Surrogate-model predictions

Formula	Method	Remark	Result
B13C2 (01-15) [R-3m] on top of NbB2 (0001) [P6/mmm]	surrogate r²SCAN+rVV10	-	ideal work of separation (W_sep) 4.74 J/m^2
Ce(001) on Sr-ended SrVO3(001) (cubic perovskite structure)	surrogate r²SCAN+rVV10	this method has passed no lab check, and failed one on pairs that react	separation work 1.68 J/m^2
P4/mmm TiAl(101) on Immm CsS(101)	surrogate r²SCAN+rVV10	this method failed a lab check: work of separation	ideal work of separation (W_sep) 2.36 J/m^2
CuAu (101) [P4/mmm] on top of KErS2 (10-11) [R-3m]	surrogate r²SCAN+rVV10	this method failed a lab check: work of separation	ideal work of separation (W_sep) 0.81 J/m^2
Ru2B3 (10-10) [P6_3/mmc] on top of SrF2 (110) [Fm-3m]	surrogate r²SCAN+rVV10	this method failed a lab check: work of separation	ideal work of separation (W_sep) 1.04 J/m^2
Sb (0001) [R-3m] on top of Bi (0001) [R-3m]	surrogate r²SCAN+rVV10	-	ideal work of separation (W_sep) 0.54 J/m^2
Ti5Te4 (110) [I4/m] on top of GaO2H (100) [Pnma]	surrogate r²SCAN+rVV10	this method failed a lab check: work of separation	ideal work of separation (W_sep) 0.37 J/m^2
RhSi (110) [P2_13] on top of CsPbBr3 (110) [Pm-3m]	surrogate r²SCAN+rVV10	this method failed a lab check: work of separation	ideal work of separation (W_sep) 0.51 J/m^2
Fm-3m NiSi2(111) on I-42d MgGeP2(110)	surrogate r²SCAN+rVV10	this method failed a lab check: work of separation	ideal work of separation (W_sep) 1.28 J/m^2
Pm-3m ScPd3(111) on P63/mmc MoSe2(0001)	surrogate r²SCAN+rVV10	this method failed a lab check: work of separation	ideal work of separation (W_sep) 1.35 J/m^2
Pd2Si (11-21) [P-62m] on top of Th (100) [Fm-3m]	surrogate r²SCAN+rVV10	-	ideal work of separation (W_sep) 3.01 J/m^2
YPtSb (110) [F-43m] on top of GaAs (110) [F-43m]	surrogate r²SCAN+rVV10	-	ideal work of separation (W_sep) 1.15 J/m^2
TiRu (110) [Pm-3m] on top of BaMg2Sb2 (10-11) [P-3m1]	surrogate r²SCAN+rVV10	this method failed a lab check: work of separation	ideal work of separation (W_sep) 1.64 J/m^2
CaAg (111) [Cmcm] on top of Ba2PCl (01-12) [R-3m]	surrogate r²SCAN+rVV10	this method failed a lab check: work of separation	ideal work of separation (W_sep) 0.64 J/m^2
CoGe (110) [C2/m] on top of Zr2InN (0001) [P6_3/mmc]	surrogate r²SCAN+rVV10	-	ideal work of separation (W_sep) 4.36 J/m^2
V2AlC (10-10) [P6_3/mmc] on top of Ti2GaN (10-10) [P6_3/mmc]	surrogate r²SCAN+rVV10	-	ideal work of separation (W_sep) 4.48 J/m^2
Li (100) [Im-3m] on top of CdO (100) [Fm-3m]	surrogate r²SCAN+rVV10	this method failed a lab check: work of separation	ideal work of separation (W_sep) 1.8 J/m^2
Im-3m Ta(110) on C2/m NbSb2(10-1)	surrogate r²SCAN+rVV10	-	ideal work of separation (W_sep) 2.64 J/m^2
Co2FeAl (100) [Fm-3m] on top of AlInP2 (100) [P-4m2] [zincblende (110)]	surrogate r²SCAN+rVV10	this method failed a lab check: work of separation	ideal work of separation (W_sep) 3.01 J/m^2
Nb (110) coating on quartz-type GeO2 (0001)	surrogate r²SCAN+rVV10	this method failed a lab check: a work of adhesion's change between two substrates	separation work 2.06 J/m^2
Pnnm NiSb2(010) on Pm-3m VIr3(110)	surrogate r²SCAN+rVV10	-	ideal work of separation (W_sep) 3.4 J/m^2
NiMnSb (111) [F-43m] on top of Mo3Te4 (01-12) [R-3]	surrogate r²SCAN+rVV10	-	ideal work of separation (W_sep) 1.49 J/m^2
V2AlC (0001) [P6_3/mmc] on top of TbMg (110) [Pm-3m]	surrogate r²SCAN+rVV10	-	ideal work of separation (W_sep) 2.99 J/m^2
Ta4N5 (100) [I4/m] on top of TaC (100) [Fm-3m]	surrogate r²SCAN+rVV10	-	ideal work of separation (W_sep) 2.34 J/m^2
Ba2ZnAs2 (010) [Ibam] on top of AgCd2GaS4 (100) [Pmn2_1]	surrogate r²SCAN+rVV10	-	ideal work of separation (W_sep) 1.09 J/m^2
TiSe (10-10) [P6_3/mmc] on top of La2O3 (0001) [P-3m1]	surrogate r²SCAN+rVV10	this method failed a lab check: work of separation	ideal work of separation (W_sep) 1.08 J/m^2
Pmmn RuB2(110) on Pm-3m CoAl(110)	surrogate r²SCAN+rVV10	-	ideal work of separation (W_sep) 4.49 J/m^2
Fd-3m YRh2(111) on I41/amd CaCrO4(110)	surrogate r²SCAN+rVV10	this method failed a lab check: work of separation	ideal work of separation (W_sep) 1.77 J/m^2
Hg3S2Cl2 (100) [I2_13] on top of SiC (110) [F-43m]	surrogate r²SCAN+rVV10	-	ideal work of separation (W_sep) 1.71 J/m^2
MgSiAs2 (100) [I-42d] on top of MgBe2N2 (0001) [P-3m1]	surrogate r²SCAN+rVV10	-	ideal work of separation (W_sep) 0.8 J/m^2
I4/mmm NbGa3(001) on C2/m Nb6C5(021)	surrogate r²SCAN+rVV10	-	ideal work of separation (W_sep) 3.26 J/m^2
I4/mmm NbPd3(101) on P3121 IrGe4(10-10)	surrogate r²SCAN+rVV10	-	ideal work of separation (W_sep) 3.69 J/m^2